Rough figures, taken from calculations and perturbed at random

| Compound | Space group | System | Functional | Result |
|---|---|---|---|---|
| h-BN | P63/mmc | substitutional carbon on the nitrogen site adjacent to substitutional silicon on the boron site (C(N)–Si(B)) | approximate HSE | binding energy Eb (isolated defects minus complex) for C(N)^× + Si(B)^• → (C(N)-Si(B))^• 0.43 eV |
| 4H-SiC | P63mc | substitutional scandium on the silicon site adjacent to a vacancy on the carbon sublattice (Sc(Si)–V(C)) | approximate HSE | binding energy Eb (isolated defects minus complex) for Sc(Si)′ + V(C)^•• → (Sc(Si)-V(C))^• 2.28 eV |
| monoclinic HfO2 | P21/c | substitutional nitrogen on the oxygen site adjacent to a hydrogen interstitial (N(O)–H(i)) | approximate HSE | binding energy Eb (isolated defects minus complex) for N(O)′ + H(i)′ → (N(O)-H(i))′′ 0.01 eV |
| wurtzite GaN | P63mc | substitutional calcium on the gallium site adjacent to substitutional magnesium on the gallium site (Ca(Ga)–Mg(Ga)) | approximate HSE | binding energy Eb (isolated defects minus complex) for Ca(Ga)^× + Mg(Ga)^× → (Ca(Ga)-Mg(Ga))^× 0.61 eV |